These calculated values have been blurred a little, so none is exact

| Crystal | System | Method | Remark | +4/+2 level, VBM-referenced [eV] |
|---|---|---|---|---|
| monoclinic HfO2 | S_O-Cu_i pair | approximate HSE06 | a level of S_O–Cu_i may be missing | 1.34 |